# Neural-network predictions for known or invented materials

YZrPd$_{2}$Sb$_{2}$ [P$\bar{3}$m1, #164] was studied in ML-HSE06 hybrid DFT, where its predicted energy gap equals 0.00 eV.
Within ML-r2SCAN, quasi-harmonic to first order, Sr7Co3Si14Pt15 [P4/nmm] is found to have a r²SCAN orientation-averaged coefficient of linear thermal expansion at 300 K of 11.1 ppm/°C.
Within ML-r2SCAN+rVV10, Cs$_{3}$La$_{4}$AsS$_{10}$ [P4/nmm, #129] is found to have an effective mass of electrons of 0.65 m_e.
Within ML-HSE06 hybrid DFT, Ir$_{4}$Ge$_{9}$ [I4/m, #87] is found to have a predicted energy gap of 0.00 eV.